Values estimated by a neural network (not simulated directly)

Within ML-r2SCAN meta-GGA, amorphous SiO2/HfO2 with an oxide layer of 50% Ce and 50% Y (remark: a learned potential made the glass; this method failed a lab check; the HfO2 is largely crystalline) is found to have a change in threshold voltage of -0.450 V.
the amorphous SiO₂/HfO₂ interface modified by an oxide layer of 50 at.% Gd and 50 at.% Na on a cation basis was studied in ML-r2SCAN meta-GGA (remark: a learned potential made the glass; this method failed a lab check; the HfO2 is largely crystalline), where its change in threshold voltage equals -1.101 V.
Within ML-r2SCAN meta-GGA, an amorphous SiO₂/HfO₂ gate stack with 10.9×10¹⁴ cations/cm² in its 50% Ta–50% La oxide dipole layer (remark: a learned potential made the glass; this method failed a lab check; the HfO2 is largely crystalline) is found to have a change in threshold voltage of -0.364 V.
the amorphous SiO₂/HfO₂ interface modified by an oxide layer of 50 at.% Al and 50 at.% Te on a cation basis was studied in ML-r2SCAN meta-GGA (remark: a learned potential made the glass; this method failed a lab check; the HfO2 is largely crystalline), where its change in threshold voltage equals -0.374 V.
Within ML-r2SCAN meta-GGA, the amorphous SiO₂/HfO₂ interface modified by an oxide layer of 75 at.% Ta and 25 at.% Tc on a cation basis (remark: a learned potential made the glass; this method failed a lab check; the HfO2 is largely crystalline) is found to have a change in threshold voltage of -0.316 V.
Within ML-r2SCAN meta-GGA, the amorphous SiO₂/HfO₂ interface modified by an oxide layer of 75 at.% Ag and 25 at.% U on a cation basis (remark: a learned potential made the glass; this method failed a lab check; the HfO2 is largely crystalline) is found to have a change in threshold voltage of -0.714 V.
Within ML-r2SCAN meta-GGA, a-SiO₂/PaO_x/a-HfO₂ (remark: a learned potential made the glass; this method failed a lab check; the HfO2 is largely crystalline) is found to have a change in threshold voltage of -0.213 V.
the amorphous SiO₂/HfO₂ interface modified by an oxide layer of 50 at.% Ga and 50 at.% V on a cation basis was studied in ML-r2SCAN meta-GGA (remark: a learned potential made the glass; this method failed a lab check; the HfO2 is largely crystalline), where its change in threshold voltage equals -0.018 V.
Within ML-r2SCAN meta-GGA, amorphous SiO2/HfO2 with an oxide layer of 50% B and 50% Ta, at 10.9×10¹⁴ cations/cm² (remark: a learned potential made the glass; this method failed a lab check; the HfO2 is largely crystalline) is found to have a change in threshold voltage of -0.218 V.
Within ML-r2SCAN meta-GGA, the amorphous SiO₂/HfO₂ interface modified by an oxide layer of 50 at.% In and 50 at.% Sc on a cation basis (remark: a learned potential made the glass; this method failed a lab check; the HfO2 is largely crystalline) is found to have a change in threshold voltage of -0.121 V.
amorphous SiO₂/HfO₂ with a dipole layer of Bi oxide (10.9×10¹⁴ cations/cm²) was studied in ML-r2SCAN meta-GGA (remark: a learned potential made the glass; this method failed a lab check; the HfO2 is largely crystalline), where its change in threshold voltage equals -0.719 V.
the amorphous SiO₂/HfO₂ interface modified by an oxide layer of 50 at.% Al and 50 at.% Yb on a cation basis was studied in ML-r2SCAN meta-GGA (remark: a learned potential made the glass; this method failed a lab check; the HfO2 is largely crystalline), where its change in threshold voltage equals -0.084 V.